crystal & space group & functional & intensity reflection coefficient at 450 nm [%] \\
\hline
GeMo$_{2}$N$_{4}$ & R3m, #160 & ML-r2SCAN meta-GGA & 41 \\
Sc$_{9}$LaBa$_{2}$ & R$\bar{3}$m, #166 & ML-r2SCAN meta-GGA & 56 \\
Pt$_{4}$Cu$_{4}$Ga$_{7}$Zn$_{7}$ & P4/mmm, #123 & ML-r2SCAN meta-GGA & 62 \\
Zn$_{3}$Pt$_{3}$TiHf$_{2}$ & Pnma, #62 & ML-r2SCAN meta-GGA & 50 \\
TiAl2Co11Si & P4mm & ML-r2SCAN meta-GGA & 55 \\
YAgCu & Pnma & ML-r2SCAN meta-GGA & 49 \\
IrNiSrSi$_{2}$ & I$\bar{4}$m2, #119 & ML-r2SCAN meta-GGA & 39 \\
CrMoGaCu & F$\bar{4}$3m, #216 & ML-r2SCAN meta-GGA & 55 \\
TiGaSb & I-42m & ML-r2SCAN meta-GGA & 52 \\
ScVCr5InGe3 & P63mc & ML-r2SCAN meta-GGA & 50 \\
Sn$_{4}$CuRh$_{3}$La$_{2}$ & P$\bar{4}$m2, #115 & ML-r2SCAN meta-GGA & 40 \\
Pt$_{2}$Ni$_{2}$Ga$_{9}$Ca$_{3}$Sr & Cmm2, #35 & ML-r2SCAN meta-GGA & 52 \\
Pd$_{9}$Ni$_{3}$In$_{3}$MgY$_{16}$ & P$\bar{1}$, #2 & ML-r2SCAN meta-GGA & 41 \\
Y2Hf2Cu2N & I4/mmm & ML-r2SCAN meta-GGA & 45 \\
Al$_{2}$PtPd & P2$_{1}$, #4 & ML-r2SCAN meta-GGA & 47 \\
Sc$_{3}$CO$_{2}$ & C2/m, #12 & ML-r2SCAN meta-GGA & 19 \\